These calculated values have been blurred a little, so none is exact.

In approximate r2SCAN, the segregation energy (from the interior of GaAs) associated with substitutional C on the As site at the In0.25Ga0.75As/GaAs(001) interface (incorporated dose: 0.78x10^14 at/cm2) is -0.05 eV.
For reference, the approximate HSE06 transition level below conduction band (+1/0) for an yttrium–nitrogen defect pair (Y_Hf–N_O) in polar orthorhombic HfO2 (Pca21) is about 3.77 eV.
If you need the segregation energy (from the interior of Ge) for C in place of Ge or Si at the interface of Ge on Si(110) (1.59×10¹⁴ per cm²), approximate HSE06 gives about -0.27 eV.
Result for migration of the argon interstitial in hexagonal BN (neutral), approximate r2SCAN level, migration barrier (within the (0 0 1) plane): about 0.1 eV.
Density functional theory with approximate r2SCAN puts the lowest energy found relative to the nearest pair (charge 0, 3.64 Å apart) for C on N's site next to Zr on Al's site in wurtzite AlN (P63mc) at about 0.6 eV.
The approximate r2SCAN+rVV10 with HSE06 band edges data give the electron barrier for a Fe (110) contact to 1L-WSi2N4 (remark: this method failed a lab check: a barrier's change between two contacts, against spectra) as about 0.62 eV.
